Approximate values: calculated results with some random noise added.

Here the ΔG<sub>seg</sub> (bulk → GB) for Ba dissolved in Pd at 850 K is given by approximate DFT-r2SCAN as about -1.33 eV.
What does approximate DFT-r2SCAN give for the ΔG<sub>seg</sub> (bulk → GB) of Pb in hcp Co at 850 K? about -0.6 eV.
Applied to H in hcp Co at 550 K, approximate DFT-r2SCAN gives the ΔG<sub>seg</sub> (bulk → GB) as about 0.17 eV.
Based on approximate DFT-r2SCAN, the ΔG<sub>seg</sub> (bulk → GB) for Au dissolved in Ag at 750 K is estimated at -0.1 eV.
Approximate DFT-r2SCAN puts the ΔG<sub>seg</sub> (bulk → GB) for Ru dissolved in Pd at 800 K at about -0.21 eV.
In approximate DFT-r2SCAN, the ΔG<sub>seg</sub> (bulk → GB) associated with Sc in an hcp Co matrix (T = 850 K) is about -0.58 eV.
The ΔG<sub>seg</sub> (bulk → GB) for Ba dissolved in Pd at 850 K, according to approximate DFT-r2SCAN, is about -1.28 eV.
The entry for P dissolved in Cu at 500 K records the approximate DFT-r2SCAN ΔG<sub>seg</sub> (bulk → GB) as about -1.15 eV.
According to approximate DFT-r2SCAN, the ΔG<sub>seg</sub> (bulk → GB) for Ti dissolved in Rh at 400 K equals -0.07 eV.
Based on approximate DFT-r2SCAN, the ΔG<sub>seg</sub> (bulk → GB) for Si dissolved in Au at 750 K is estimated at -1.00 eV.
The approximate DFT-r2SCAN data give the ΔG<sub>seg</sub> (bulk → GB) for Pb dissolved in Mo at 650 K as about -1.5 eV.
In the approximate DFT-r2SCAN description of Rh in hcp Co at 600 K, the ΔG<sub>seg</sub> (bulk → GB) is 0.1 eV.
Approximate DFT-r2SCAN puts the ΔG<sub>seg</sub> (bulk → GB) for B dissolved in Cu at 500 K at -1.5 eV.
Based on approximate DFT-r2SCAN, the ΔG<sub>seg</sub> (bulk → GB) for Pt in Ni at 550 K is estimated at -0.33 eV.
For a system consisting of Tl in Ru at 450 K, the approximate DFT-r2SCAN ΔG<sub>seg</sub> (bulk → GB) is -0.94 eV.
